* triclinic AlGa3Mn6Si10 (P1, #1): ML-DFT (PBEsol) phonon-limited resistivity at 300 K 89 μΩ cm
* orthorhombic Co2GaPt2 (Pbcn, #60): ML-DFT (r2SCAN) phonon-limited resistivity at 300 K 15.0 μΩ cm
* RuRh3Be16Mn4 (P-43m): ML-DFT (r2SCAN) phonon-limited resistivity at 300 K 36.8 μΩ cm
* GaS2 (P-3m1): ML-DFT (r2SCAN) phonon-limited resistivity at 300 K 53 μΩ cm
* tetragonal Ge3Sc8Te6 (I4/m, #87): ML-DFT (r2SCAN) phonon-limited resistivity at 300 K 36.2 μΩ cm
* orthorhombic Ge6Lu2Ta4Y3 (Cmcm, #63): ML-DFT (r2SCAN) phonon-limited resistivity at 300 K 74 μΩ cm
* orthorhombic B4HfHo (Pbam, #55): ML-DFT (PBEsol) phonon-limited resistivity at 300 K 15.5 μΩ cm
* cubic CuRhZn2 (F-43m, #216): ML-DFT (r2SCAN) phonon-limited resistivity at 300 K 7.8 μΩ cm
* AcSbMo2AsS3 (Pnma): ML-DFT (r2SCAN) phonon-limited resistivity at 300 K 112 μΩ cm
* cubic GeRuTa (F-43m, #216): ML-PBEsol + SOC phonon-limited resistivity at 300 K 102 μΩ cm
* monoclinic BeLa32Sr7Te40 (Cm, #8): ML-DFT (PBEsol) phonon-limited resistivity at 300 K 69 μΩ cm
* V2P (Pnma): ML-DFT (r2SCAN) phonon-limited resistivity at 300 K 48 μΩ cm
* cubic Ge7Mn (Im-3m, #229): ML-DFT (PBEsol) phonon-limited resistivity at 300 K 36.1 μΩ cm
* cubic InO3Y4 (Pm-3m, #221): ML-DFT (PBEsol) phonon-limited resistivity at 300 K 31.3 μΩ cm
* orthorhombic AlB2Fe2 (Pbam, #55): ML-DFT (PBEsol) phonon-limited resistivity at 300 K 51 μΩ cm
* monoclinic GeIn7O12 (C2, #5): ML-DFT (r2SCAN) phonon-limited resistivity at 300 K 16.3 μΩ cm
* cubic HfNiSb2Ti3 (Pm-3n, #223): ML-DFT (r2SCAN) phonon-limited resistivity at 300 K 88 μΩ cm
* rhombohedral GeNi2Sr (R-3m, #166): ML-DFT (r2SCAN) phonon-limited resistivity at 300 K 12.0 μΩ cm
* La2Cu2Sn (Cmmm): ML-DFT (r2SCAN) phonon-limited resistivity at 300 K 60 μΩ cm
* orthorhombic B3Co3Nb4PRh (Cmmm, #65): ML-DFT (r2SCAN) phonon-limited resistivity at 300 K 63 μΩ cm
* cubic Mo3Sn (Pm-3n, #223): ML-PBEsol + SOC phonon-limited resistivity at 300 K 20.1 μΩ cm
* Gd2B3N2 (Cmmm): ML-DFT (PBEsol) phonon-limited resistivity at 300 K 30.5 μΩ cm
* tetragonal GeScTa (P4/nmm, #129): ML-DFT (r2SCAN) phonon-limited resistivity at 300 K 32.6 μΩ cm
* CuMn2GeS4 (I-42m): ML-DFT (r2SCAN) phonon-limited resistivity at 300 K 100 μΩ cm
* monoclinic Au3Pd2Y (C2/m, #12): ML-DFT (r2SCAN) phonon-limited resistivity at 300 K 13.8 μΩ cm
* LuZnGa (P63/mmc): ML-DFT (r2SCAN) phonon-limited resistivity at 300 K 20.3 μΩ cm
* orthorhombic Au4CuGa3Ni8 (Fmm2, #42): ML-DFT (r2SCAN) phonon-limited resistivity at 300 K 12.0 μΩ cm
* monoclinic As2Sn3Te (C2/m, #12): ML-DFT (r2SCAN) phonon-limited resistivity at 300 K 24.7 μΩ cm
* CsSiPRh2 (Fm-3m): ML-DFT (r2SCAN) phonon-limited resistivity at 300 K 29.4 μΩ cm
* hexagonal AuBa4Ir (P-6m2, #187): ML-PBEsol + SOC phonon-limited resistivity at 300 K 70 μΩ cm
* hexagonal Hf3In3N6Sc8Ta4 (P-6, #174): ML-DFT (PBEsol) phonon-limited resistivity at 300 K 46 μΩ cm
* FrAlSi (P21): ML-DFT (r2SCAN) phonon-limited resistivity at 300 K 107 μΩ cm